Estimated by a model fitted to DFT

Task: estimate the ML-predicted r²SCAN+rVV10 result for cubic cobalt disilicide (111) on top of hexagonal lithium arsenide (0001) (remark: this method failed a lab check: work of separation).
Answer: work of separation W_sep 0.9 J/m²

Task: estimate the ML-predicted r²SCAN+rVV10 result for cubic ruthenium aluminide (111) on top of rhombohedral trinickel diselenide (11-20).
Answer: work of separation W_sep 4.16 J/m²

Q: What does ML-predicted r²SCAN+rVV10 give for rhombohedral B13C2(01-15) on top of cubic TiIr3(111)?
A: The work of separation W_sep is 4.43 J/m².

Q: What does ML-predicted r²SCAN+rVV10 give for P63/mmc Hf(10-11) on C2/c Cu6Sn5(001)?
A: The work of separation W_sep is 3.24 J/m².

Q: What does ML-predicted r²SCAN+rVV10 give for antifluorite diiridium phosphide (111) on top of orthorhombic lead chloride (101) (remark: this method failed a lab check: work of separation)?
A: The work of separation W_sep is 0.78 J/m².

Q: What does ML-predicted r²SCAN+rVV10 give for P-6m2 WN(10-10) on Pnma Nb2C(100)?
A: The work of separation W_sep is 3.16 J/m².

Q: What does ML-predicted r²SCAN+rVV10 give for P63/mmc Ru(0001) on Fm-3m GeTe(111) (remark: this method failed a lab check: work of separation)?
A: The work of separation W_sep is 2.68 J/m².

Task: estimate the ML-predicted r²SCAN+rVV10 result for I41/a BaWO4(001) on Pnma SrSnO3(101).
Answer: work of separation W_sep 1.34 J/m²